Machine-learning estimates, not calculations

P6/mmm VB2(10-12) on P42/mnm CoGa3(001)
functional: estimated r²SCAN+rVV10
work of interfacial separation: 4.14 J m-2

Cr<sub>3</sub>C<sub>2</sub> (100) on top of FePt (100)
functional: estimated r²SCAN+rVV10
work of interfacial separation: 5.83 J m-2

P4/mmm CoPt(001) on P63/mmc Ru2B3(10-11)
functional: estimated r²SCAN+rVV10
work of interfacial separation: 4.78 J m-2

hexagonal Co (10-10) on top of Zr<sub>5</sub>Si<sub>3</sub> (10-11)
functional: estimated r²SCAN+rVV10
work of interfacial separation: 3.85 J m-2

SnSe<sub>2</sub> (0001) on top of RbErO<sub>2</sub> (0001)
functional: estimated r²SCAN+rVV10
work of interfacial separation: 0.4 J m-2

Pnnm Pd2B(010) on Cmcm InBr(010)
functional: estimated r²SCAN+rVV10
remark: this method failed a lab check: work of separation
work of interfacial separation: 1.09 J m-2

Pt<sub>2</sub>Ge<sub>3</sub> (100) on top of Bi<sub>2</sub>O<sub>2</sub>Te (101)
functional: estimated r²SCAN+rVV10
remark: this method failed a lab check: work of separation
work of interfacial separation: 1.22 J m-2

Ba(110) on B2O3(01−11) (trigonal boria structure)
functional: estimated r²SCAN+rVV10
remark: this method failed a lab check: a work of adhesion's change between two substrates
work of separation (WoS): 0.74 J m-2

Cu<sub>2</sub>GeTe<sub>3</sub> (010) on top of CoGa<sub>3</sub> (100)
functional: estimated r²SCAN+rVV10
work of interfacial separation: 1.27 J m-2

Y<sub>4</sub>C<sub>5</sub> (100) on top of CsBr (110)
functional: estimated r²SCAN+rVV10
remark: this method failed a lab check: work of separation
work of interfacial separation: 0.57 J m-2

Cu (111) on top of Cs (100)
functional: estimated r²SCAN+rVV10
work of interfacial separation: 0.78 J m-2

P42/mnm MoO2(100) on Pnma NiGe(101)
functional: estimated r²SCAN+rVV10
work of interfacial separation: 1.09 J m-2

CdTe (111)B on top of CaMgC<sub>2</sub>O<sub>6</sub> (10-14)
functional: estimated r²SCAN+rVV10
work of interfacial separation: 0.41 J m-2

MgBr<sub>2</sub> (0001) on top of La<sub>3</sub>TaO<sub>7</sub> (110)
functional: estimated r²SCAN+rVV10
work of interfacial separation: 0.29 J m-2

P63/mmc CuS(0001) on I4/mmm Rb2HgO2(101)
functional: estimated r²SCAN+rVV10
remark: this method failed a lab check: work of separation
work of interfacial separation: 0.69 J m-2

Cu<sub>2</sub>SnTe<sub>3</sub> (010) on top of V<sub>2</sub>AlC (10-10)
functional: estimated r²SCAN+rVV10
work of interfacial separation: 1.1 J m-2